Estimated by a model fitted to DFT

ML-HSE06 run on θ-Al2O3 [C2/m], selenium substituting for oxygen next to zinc on the aluminum site (remark: shallow levels aren't counted) finished: (+1/0) level measured from the valence band maximum = 1.71 eV
surrogate HSE06 run on tetragonal GeO2, Ag_Ge substitutional defect and Si occupying one Ge site on neighbouring sites (remark: shallow levels aren't counted) finished: -1/-2 ionization level above the VBM = 1.6 eV
surrogate HSE06 run on 4H-SiC, Mg occupying one Si site in the first coordination shell of the O-on-Si substitution (remark: shallow levels aren't counted) finished: +1/0 thermodynamic level (from VBM) = 0.43 eV
ML-HSE06 run on wurtzite AlN, Fe_Al-Sb_Al complex (remark: shallow levels aren't counted) finished: 0/-1 charge-state transition energy above the VBM = 4.08 eV